{"compound": "crystalline Ti3Al on an a-HfSiO4 substrate", "method": "ML-r²SCAN", "remark": "a learned potential made the glass", "rigid work of separation [J m⁻²]": 3.01}
{"compound": "NbRu on amorphous Al2O3 with 4.5 O/nm² between them", "method": "ML-r²SCAN", "remark": "a learned potential made the glass", "rigid work of separation [J m⁻²]": 2.49}
{"compound": "crystalline TaVN2 on an a-ZrO2 substrate, with 4.5 O/nm² at the interface", "method": "ML-r²SCAN", "remark": "a learned potential made the glass", "rigid work of separation [J m⁻²]": 4.34}
{"compound": "crystalline AgCd on an a-SiO2 substrate", "method": "ML-r²SCAN", "remark": "a learned potential made the glass", "rigid work of separation [J m⁻²]": 0.06}
{"compound": "Au3Hf on an a-SiO2 substrate", "method": "ML-r²SCAN", "remark": "a learned potential made the glass", "rigid work of separation [J m⁻²]": 0.51}
{"compound": "crystalline Hf3WN4 on an a-ZrO2 substrate, with 4.5 O/nm² at the interface", "method": "ML-r²SCAN", "remark": "a learned potential made the glass", "rigid work of separation [J m⁻²]": 5.53}
{"compound": "crystalline ZnC on an a-Al2O3 substrate", "method": "ML-r²SCAN", "remark": "a learned potential made the glass", "rigid work of separation [J m⁻²]": 1.42}
{"compound": "crystalline CdNb on an a-HfSiO4 substrate", "method": "ML-r²SCAN", "remark": "a learned potential made the glass", "rigid work of separation [J m⁻²]": 1.21}
{"compound": "crystalline TaWN2 on amorphous HfO2", "method": "ML-r²SCAN", "remark": "a learned potential made the glass", "rigid work of separation [J m⁻²]": 1.36}
{"compound": "crystalline Nb3TiC4 on amorphous HfO2", "method": "ML-r²SCAN", "remark": "a learned potential made the glass", "rigid work of separation [J m⁻²]": 1.55}
{"compound": "Sr3Al on an a-SiO2 substrate", "method": "ML-r²SCAN", "remark": "a learned potential made the glass", "rigid work of separation [J m⁻²]": 2.85}
{"compound": "AlSi on amorphous HfO2 with 2 O/nm² between them", "method": "ML-r²SCAN", "remark": "a learned potential made the glass", "rigid work of separation [J m⁻²]": 2.97}
{"compound": "SnIr on amorphous HfO2", "method": "ML-r²SCAN", "remark": "a learned potential made the glass", "rigid work of separation [J m⁻²]": 0.55}
{"compound": "Ba3Ni on an a-HfO2 substrate", "method": "ML-r²SCAN", "remark": "a learned potential made the glass", "rigid work of separation [J m⁻²]": 2.34}
{"compound": "crystalline TaC on an a-Al2O3 substrate, with 2 O/nm² at the interface", "method": "ML-r²SCAN", "remark": "a learned potential made the glass", "rigid work of separation [J m⁻²]": 3.17}
{"compound": "Ru3Ta on an a-ZrO2 substrate, with 7 O/nm² at the interface", "method": "ML-r²SCAN", "remark": "a learned potential made the glass", "rigid work of separation [J m⁻²]": 2.81}
{"compound": "CoSr on amorphous ZrO2", "method": "ML-r²SCAN", "remark": "a learned potential made the glass", "rigid work of separation [J m⁻²]": 2.62}
{"compound": "ReTi on an a-HfO2 substrate, with 7 O/nm² at the interface", "method": "ML-r²SCAN", "remark": "a learned potential made the glass", "rigid work of separation [J m⁻²]": 3.81}
{"compound": "largely disordered Zr3Ir on an a-ZrO2 substrate, with 7 O/nm² at the interface", "method": "ML-r²SCAN", "remark": "a learned potential made the glass", "rigid work of separation [J m⁻²]": 3.72}
{"compound": "crystalline HfWN2 on an a-ZrO2 substrate, with 7 O/nm² at the interface", "method": "ML-r²SCAN", "remark": "a learned potential made the glass", "rigid work of separation [J m⁻²]": 4.63}
{"compound": "ZrW on an a-HfO2 substrate", "method": "ML-r²SCAN", "remark": "a learned potential made the glass", "rigid work of separation [J m⁻²]": 3.37}
{"compound": "Cr3Ti on an a-HfSiO4 substrate", "method": "ML-r²SCAN", "remark": "a learned potential made the glass", "rigid work of separation [J m⁻²]": 2.26}
{"compound": "OsY on an a-Al2O3 substrate", "method": "ML-r²SCAN", "remark": "a learned potential made the glass", "rigid work of separation [J m⁻²]": 2.79}
{"compound": "crystalline Al3MoC4 on an a-Al2O3 substrate", "method": "ML-r²SCAN", "remark": "a learned potential made the glass", "rigid work of separation [J m⁻²]": 2.47}
{"compound": "crystalline HfMg on amorphous ZrO2", "method": "ML-r²SCAN", "remark": "a learned potential made the glass", "rigid work of separation [J m⁻²]": 3.73}
{"compound": "crystalline HfN on an a-HfO2 substrate", "method": "ML-r²SCAN", "remark": "a learned potential made the glass", "rigid work of separation [J m⁻²]": 2.78}
{"compound": "Ru3Pd on an a-HfSiO4 substrate", "method": "ML-r²SCAN", "remark": "a learned potential made the glass", "rigid work of separation [J m⁻²]": 0.86}
{"compound": "Al3Cd on an a-HfO2 substrate", "method": "ML-r²SCAN", "remark": "a learned potential made the glass", "rigid work of separation [J m⁻²]": 1.85}
{"compound": "crystalline Ru3Ta on an a-Al2O3 substrate, with 7 O/nm² at the interface", "method": "ML-r²SCAN", "remark": "a learned potential made the glass", "rigid work of separation [J m⁻²]": 1.94}
{"compound": "largely disordered HfMo on an a-HfO2 substrate, with 2 O/nm² at the interface", "method": "ML-r²SCAN", "remark": "a learned potential made the glass", "rigid work of separation [J m⁻²]": 3.79}
{"compound": "Hf3V on amorphous HfO2", "method": "ML-r²SCAN", "remark": "a learned potential made the glass", "rigid work of separation [J m⁻²]": 4.06}
{"compound": "N3Lu on an a-HfO2 substrate", "method": "ML-r²SCAN", "remark": "a learned potential made the glass", "rigid work of separation [J m⁻²]": 2.24}